Surrogate-model predictions

IGZO (InGaZnO4) [P2/m], indium divacancy, ordered alloy by surrogate HSE06 -> binding energy (positive if they attract) (v_In(-2) + v_In(-2) → v_In–v_In(-4)) -0.25 eV
rhombohedral yttrium oxyfluoride, vanadium interstitial migration, +5 charge state by estimated r2SCAN -> migration barrier 2.24 eV
ordered zinc blende In0.5Ga0.5As, Si interstitial migration, neutral by ML-predicted HSE06 -> migration barrier 0.6 eV
β-Si3N4 [P63/m], Ba on Si's site next to Ti on Si's site by estimated HSE06 (remark: shallow levels aren't counted) -> transition level above valence band (-2/-3) 4.78 eV
aluminum nitride (AlN), C-for-N substitution paired with a Li interstitial by estimated HSE06 -> binding energy (positive if they attract) (C_N(+3) + Li_i(+1) → C_N–Li_i(+4)) -0.55 eV
diamond-cubic Ge [Fd-3m], Br on Ge's site next to a vacancy of Ge by surrogate HSE06 -> binding energy (positive if they attract) (between neutral defects) 3.49 eV
silicon (Si), F interstitial paired with a N interstitial by ML-estimated HSE06 -> binding energy (positive if they attract) (F_i(+1) + N_i(-1) → F_i–N_i(0)) 2.15 eV
3C-silicon carbide, vacancy-assisted diffusion of substitutional As on Si sites, -2 charge state by ML-estimated r2SCAN -> migration barrier 3.36 eV
monoclinic zirconium dioxide, Ga-for-Zr substitution paired with a Na-for-Zr substitution by estimated HSE06 -> binding energy (positive if they attract) (Fermi level at the conduction band's bottom) -0.18 eV
ordered Hf0.5Zr0.5O2 [Pc], Ta-for-Hf substitution paired with a Cu interstitial, ordered alloy by surrogate HSE06 -> binding energy (positive if they attract) (between neutral defects) 0.67 eV
HfO2 [P21/c], Co migration by the interstitial mechanism, monoclinic, charge +3 by ML-predicted r2SCAN -> migration barrier 3.69 eV
hafnium orthosilicate (HfSiO4) [I41/amd], Mg-for-Si substitution paired with a Sb-for-Hf substitution by ML-predicted HSE06 (remark: shallow levels aren't counted) -> transition level above valence band (+1/0) 1.1 eV
C [Fd-3m], Nb migration by the interstitial mechanism, diamond-cubic, charge +1 by ML-estimated HSE06 -> migration barrier 3.28 eV
TiO2 [I41/amd], F migration by the vacancy mechanism, anatase, on O's site, paired with a vacancy of O, charge +3 by estimated r2SCAN -> migration barrier 1.27 eV
indium(III) phosphide (InP), C-for-P substitution paired with a Co interstitial by estimated HSE06 (remark: shallow levels aren't counted) -> transition level above valence band (+1/0) 0.67 eV
gallium(III) phosphide (GaP), Na interstitial migration, +1 charge state by ML-estimated HSE06 -> migration barrier 1.05 eV
zinc-blende GaAs [F-43m], Cl on As's site next to Se on As's site by ML-estimated HSE06 -> binding energy (positive if they attract) (Cl_As(+2) + Se_As(+1) → Cl_As–Se_As(+3)) -0.48 eV
magnesia (MgO), Zr-for-Mg substitution paired with a vacancy on the Mg sublattice by ML-HSE06 (remark: shallow levels aren't counted) -> transition level below conduction band (-1/-2) 0.16 eV
rhombohedral LAO, Mn-for-Al substitution paired with an O antisite on the La site by ML-estimated HSE06 -> binding energy (positive if they attract) (Mn_Al(0) + O_La(0) → Mn_Al–O_La(0)) 0.83 eV
gallium(III) nitride (GaN), C-for-Ga substitution paired with a F-for-N substitution by surrogate HSE06 -> binding energy (positive if they attract) (Fermi level at the conduction band's bottom) 2.12 eV
bixbyite yttria, vacancy-assisted diffusion of substitutional Ti on Y sites, -4 charge state by estimated r2SCAN -> migration barrier 2.53 eV
theta-aluminum oxide, Li interstitial paired with a N interstitial by ML-HSE06 -> binding energy (positive if they attract) (Fermi level at the conduction band's bottom) 0.7 eV
cadmium telluride (CdTe), Sr interstitial migration, +2 charge state by ML-HSE06 -> migration barrier 1.07 eV
alpha-quartz silicon dioxide [P3221], Sc-for-Si substitution paired with a Zr-for-Si substitution by ML-predicted HSE06 -> binding energy (positive if they attract) (Sc_Si(+1) + Zr_Si(0) → Sc_Si–Zr_Si(+1)) 0.67 eV